# Learned estimates of DFT results for real and hypothetical materials

| crystal | functional | remark | predicted band gap energy by the Tauc method [eV] |
|---|---|---|---|
| amorphous Si$_{0.74}$Al$_{0.14}$Sr$_{0.12}$O$_{0.92}$N$_{0.59}$ | ML-r2SCAN with HSE06's shift | a learned potential made the glass; this method failed a lab check | 5.3 |
| amorphous HfO$_2$-SrO-Al$_2$O$_3$ (molar ratio 76.5:21.4:2) | ML-r2SCAN with HSE06's shift | a learned potential made the glass; this method failed a lab check | 5.6 |